# Properties predicted by machine learning for real and hypothetical materials

With ML-r2SCAN+rVV10, we obtain for a neutral Cd vacancy in BaYHfAlCd2P2 in P3m1 (Cd-rich) a ΔEf of 0.80 eV.

With ML-r2SCAN+rVV10 with HSE06 band edges, we obtain for tetragonal ThOSe (001) with a hexagonal CaAgAs (0001) overlayer a valence band offset of CaAgAs with respect to ThOSe of 2.01 eV.

Calculations on a-Sc0.7Si0.22Mg0.08O1.3N0.18 with an ML model of a learned potential yield a mass density ρm of 3.55 g/cm3.

With ML-DFT (r2SCAN), we obtain for rhombohedral RaMg2(PO4)2 in R-3 an effective mass of holes of 3.9 m_0.